The following values are all machine-learning estimates of the named functional's results, rather than calculations or measurements. Some random noise has been added.

We consider the H interstitial at the interface between TiSi (FeB type) and SiGe(001) (remark: an idealized interface), for which the estimated r2SCAN segregation energy (best interface site versus semiconductor bulk, negative values favour pile-up) is -1.0 eV.
Based on estimated r2SCAN, the energy of segregation (dopant at the optimal interface site minus dopant in the semiconductor) for one Mo atom in an interstitial position at the Ge(110) face beneath a layer of CaSi (remark: an idealized interface) is estimated at -0.8 eV.
The estimated r2SCAN number for the minimum segregation energy (interface minus semiconductor interior, at the most favourable site) of interstitial Ti at the buried interface of CaGe2 (CaSi2 type)-covered Si(111) (remark: an idealized interface) is about -0.19 eV.
Within the estimated r2SCAN approximation, the interface segregation energy (referenced to the dopant inside the semiconductor, negative if the best interface site attracts it) for AuAl2 (fluorite type) on Si(001) with a single Mn interstitial at the interface (remark: an idealized interface) takes the value -2.2 eV.
The estimated r2SCAN data give the dopant segregation energy (best interface site relative to the semiconductor interior, negative if the interface is preferred) for the amorphous Y2O3/Si(001) heterointerface hosting a single vanadium interstitial (remark: an idealized interface; a learned potential made the glass) as -0.4 eV.
Estimated interfacial segregation energy (energy at the preferred interface site, taking the semiconductor interior as zero) for Mg occupying one Ge site located at the Ge(001)/amorphous Sc0.9Si0.1O1.55 boundary (remark: an idealized interface; a learned potential made the glass) (estimated r2SCAN): about -2.23 eV.
We consider the Co_i defect at the buried interface of amorphous Y0.8Al0.2O1.5-covered Si(001) (remark: an idealized interface; a learned potential made the glass), for which the estimated r2SCAN segregation energy (negative when the best interface site is more stable than a site inside the semiconductor) is about -0.3 eV.
Estimated segregation energy (minimum dopant energy over interface sites minus its energy within the semiconductor) for Sc at an interstitial site located at the Si(111)/Zr boundary (remark: an idealized interface) (estimated r2SCAN): -2.5 eV.
According to estimated r2SCAN, the segregation energy (minimum dopant energy over interface sites minus its energy within the semiconductor) for ZrGe2 on Ge(110) with a substitutional Mg atom at the interface (remark: an idealized interface) equals -1.5 eV.
[estimated r2SCAN] The segregation energy (energy change on moving the dopant from inside the semiconductor to its most stable interface site) for a substitutional Sb atom at the boundary between Si(111) and a film of V3Ge (remark: an idealized interface) is about -0.2 eV.
